Q: What does ML-DFT (r2SCAN) give for Li$_{19}$Zr$_9$CN$_{17}$ (space group Cm)?
A: The Δn is 0.32.

Task: estimate the ML-DFT (r2SCAN) result for YMg$_2$NbN$_4$ (space group Pmn2$_1$).
Answer: constant-volume specific heat capacity at 298 K 0.51 J/g·K